Estimated by a model fitted to DFT

{"compound": "4H-SiC", "space_group": "P6₃mc", "system": "F substitutional on C next to a S substitutional on C", "method": "ML-HSE06 hybrid DFT", "remark": "shallow levels aren't counted", "(3+/2+) level relative to the valence band maximum [eV]": 1.85}